Machine-learning estimates, not calculations

| compound | theory | remark | work of separation [J/m^2] |
|---|---|---|---|
| P63/mmc Be(0001) on Pnma ZrPtGe(100) | ML-estimated r2SCAN+rVV10 | - | 3.5 |
| P4/mmm MnPd(001) on Cmcm Sr3Sn2O7(100) | ML-estimated r2SCAN+rVV10 | this method failed a lab check: work of separation | 1.3 |
| Pm-3m ScRh3(110) on Pm-3m NiAl(110) | ML-estimated r2SCAN+rVV10 | - | 4.2 |
| YPt2(110) on a Nb2GaC(0001) substrate | ML-estimated r2SCAN+rVV10 | - | 4.4 |
| PmPo(100) on a LaTe(100) substrate | ML-estimated r2SCAN+rVV10 | - | 1.3 |
| La(001)/KBr(001) | ML-estimated r2SCAN+rVV10 | this method failed a lab check: a work of adhesion's change between two substrates | 0.4 |
| C2/m Ga4GeO8(001) on Pm-3m BaZrO3(110) | ML-estimated r2SCAN+rVV10 | - | 1.5 |
| Os(0001)/BaWO4(001) | ML-estimated r2SCAN+rVV10 | this method failed a lab check: a work of adhesion's change between two substrates | 0.9 |
| InP(110) on a ZnIn2Te4(001) substrate | ML-estimated r2SCAN+rVV10 | - | 0.7 |
| P4/mbm V3B2(201) on P4/nmm BiOI(001) | ML-estimated r2SCAN+rVV10 | this method failed a lab check: work of separation | 0.7 |
| monoclinic HfZrO4(10-2) [ferroelectric hafnia (210)] on a hexagonal GaN(11-20) substrate | ML-estimated r2SCAN+rVV10 | - | 1.6 |
| I4/mmm Gd2BiO2(101) on Im-3m Nb(111) | ML-estimated r2SCAN+rVV10 | - | 2.7 |
| V2C(010) on a NiTe2(0001) substrate | ML-estimated r2SCAN+rVV10 | - | 2.3 |
| LaPd3(100) on a SrGa4(101) substrate | ML-estimated r2SCAN+rVV10 | - | 3.1 |
| Cmcm BaPd(111) on Immm RbO(011) | ML-estimated r2SCAN+rVV10 | this method failed a lab check: work of separation | 0.3 |
| YRh2(100) on a monoclinic BiVO4(010) substrate | ML-estimated r2SCAN+rVV10 | this method failed a lab check: work of separation | 2.2 |
| NaBr(110) on a BaBr2(100) substrate | ML-estimated r2SCAN+rVV10 | - | 0.3 |
| YPt2(100) on a HfW2(100) substrate | ML-estimated r2SCAN+rVV10 | - | 5.3 |
| Re(0001)/ZnF2(100) | ML-estimated r2SCAN+rVV10 | this method has passed no lab check, and failed one on pairs that react | 0.8 |
| C2/c Cu6Sn5(100) on P4/nmm LaOF(100) | ML-estimated r2SCAN+rVV10 | this method failed a lab check: work of separation | 0.8 |
| Mn2Au(110) on a Ru5Si3(100) substrate | ML-estimated r2SCAN+rVV10 | - | 3.5 |
| ZrSi(001) on an IrF3(10-11) substrate | ML-estimated r2SCAN+rVV10 | this method failed a lab check: work of separation | 3.9 |
| P63/mmc TaS2(0001) on P3m1 CuScS2(11-20) | ML-estimated r2SCAN+rVV10 | this method failed a lab check: work of separation | 0.6 |
| Fm-3m NbN(100) on Fm-3m Co(110) | ML-estimated r2SCAN+rVV10 | - | 2.5 |